Estimates, from a fitted model

# ML-estimated bandgap [eV]; ML-estimated highest Γ-point phonon frequency [THz]; ML-estimated volume per atom [Å³]
CsP₅: 2.0 17.3 28.6
MoFeO₅: 2.0 29.1 14.95
Cr₂Mn₃B₆Se₆N₈: 1.6 44.0 15.99
Ba₀.₂₉Sr₁.₇₁ZnWO₆: 3.6 25.4 12.74
Ge₀.₀₁Te₀.₀₁Ag₀.₉₉Se₀.₉₉: 0.8 6.22 22.9
Ir₃Ti₂NaO₆: 0.8 20.1 11.20
Sn₅CsBO₁₂: 3.6 34.8 13.50
orthorhombic AgTaTe₂O₇ (Cmcm, No. 63): 3.4 27.0 14.36
Y4InSbS9: 2.0 11.2 22.4
Zn₁.₃Cd₁.₇P₂: 0.9 9.43 20.5
Cd2SiAg2Te4Se: 1.4 11.5 28.7
Cs6Zr3Br4Cl14: 4.2 9.53 32.3
P-1 CsNbS3: 1.4 13.8 28.4
Bi₁₃Cs₉S₂₄: 1.3 8.45 31.5
WEr₆S₁₂: 1.8 11.9 21.2
Ba1.1Eu0.001Br0.899Cl: 6.6 5.09 32.0
K₀.₄Rb₁.₆TiF₆: 5.7 19.3 16.46
Hg₀.₁₅Pd₀.₈₅S₂: 1.0 13.5 18.99
CoTePtO₃: 1.5 19.0 13.24
K₀.₃Na₀.₇RhO₂: 1.7 16.8 11.40
CuVNaO₄: 2.0 26.4 11.88
Co₃As₂O₈: 3.4 27.1 11.90
BiFe0.995Co0.005O3: 2.2 19.1 12.90
AsOsS₀.₉₂Te₀.₀₈: 1.2 13.7 16.44
KCuS: 2.1 9.01 23.1
Be0.07Cd0.93Te: 1.7 9.41 32.4
La₃InSi₀.₀₄Ge₀.₄₆S₇: 2.6 12.8 24.1
Cd0.34Hg0.66Se: 0.57 5.75 28.3
RbSi2Se4: 2.6 15.0 28.9
Y₃Mo₀.₂Te₀.₈Cl₃O₆: 3.2 23.6 16.60
Zr₀.₇₄Ti₁.₂₆O₄: 3.5 24.3 11.02
HfCrTe3: 0.09 7.00 26.6